Machine-learning estimates, not calculations

## orthorhombic LaScO₃ (001)/cubic Cu₃TaSe₄ (110)
estimated r²SCAN+rVV10 results
work of separation: 0.93 J/m²

## B3 BeTe (110)/tetragonal Dy₂O₂Te (103)
estimated r²SCAN+rVV10 results
work of separation: 0.6 J/m²

## I4/mmm NbPd3(001) on Fm-3m LaH2(110)
estimated r²SCAN+rVV10 results
work of separation: 2.23 J/m²

## MoN-ended δ-MoN-structured MoN (112̄0)/Sb (0001) interface
estimated r²SCAN+rVV10 results
remark: this method has passed no lab check, and failed one on pairs that react
work of separation: 1.31 J/m²

## cubic Yb (110)/cubic Mg₂Si (110)
estimated r²SCAN+rVV10 results
remark: this method failed a lab check: work of separation
work of separation: 1.52 J/m²

## orthorhombic WTe₂ (001)/orthorhombic Cu₂ZnSiS₄ (010)
estimated r²SCAN+rVV10 results
remark: this method failed a lab check: work of separation
work of separation: 0.42 J/m²

## face-centered cubic Pd (100)/rhombohedral Ni₃S₂ (101̄1)
estimated r²SCAN+rVV10 results
work of separation: 2.82 J/m²

## cubic VH₂ (110)/zinc-blende BN (110)
estimated r²SCAN+rVV10 results
remark: this method failed a lab check: work of separation
work of separation: 1.67 J/m²

## MAX-phase Ti₂GaN (101̄0)/body-centered cubic W (100)
estimated r²SCAN+rVV10 results
work of separation: 2.63 J/m²

## cubic Fe₄N (110)/cubic SrPd₂ (100)
estimated r²SCAN+rVV10 results
work of separation: 2.59 J/m²

## hexagonal SrPd₅ (112̄1)/CaCu5-type ThIr₅ (0001)
estimated r²SCAN+rVV10 results
work of separation: 4.04 J/m²

## tetragonal FePt (101)/tetragonal Th₂N₂Te (101)
estimated r²SCAN+rVV10 results
remark: this method failed a lab check: work of separation
work of separation: 1.06 J/m²

## monoclinic Ba₂ZnO₃ (001)/rhombohedral NaYS₂ (101̄4)
estimated r²SCAN+rVV10 results
work of separation: 0.79 J/m²

## B2 LiTl (111)/α-GaGeTe (0001)
estimated r²SCAN+rVV10 results
remark: this method failed a lab check: work of separation
work of separation: 0.49 J/m²

## cubic NiMnSb (100)/tetragonal WB (001)
estimated r²SCAN+rVV10 results
work of separation: 3.4 J/m²

## α-Ti₃AlC₂ (0001)/hcp Er (0001)
estimated r²SCAN+rVV10 results
work of separation: 3.23 J/m²

## niobium monoxide-structured NbO (110)/TiN (001) interface
estimated r²SCAN+rVV10 results
remark: this method has passed no lab check, and failed one on pairs that react
work of separation: 2.41 J/m²

## GdFeO3-type SrRuO₃ (010)/B2 NdZn (100)
estimated r²SCAN+rVV10 results
work of separation: 4.84 J/m²

## Fm-3m InTe(111) on I41md TaP(103)
estimated r²SCAN+rVV10 results
work of separation: 1.2 J/m²

## body-centered cubic Nb (110)/orthorhombic Al₂TiO₅ (010)
estimated r²SCAN+rVV10 results
remark: this method failed a lab check: work of separation
work of separation: 2 J/m²

## P4/mbm Hf3Si2(100) on Fm-3m Rh(111)
estimated r²SCAN+rVV10 results
work of separation: 5.01 J/m²

## I4/m Hf5Te4(110) on I4/mmm Cs2HgO2(110)
estimated r²SCAN+rVV10 results
remark: this method failed a lab check: work of separation
work of separation: 1.2 J/m²

## P4/mmm FePt(001) on Pm-3m ErMg(100)
estimated r²SCAN+rVV10 results
work of separation: 3.85 J/m²

## cubic CaSe (100)/orthorhombic InOF (101)
estimated r²SCAN+rVV10 results
work of separation: 0.73 J/m²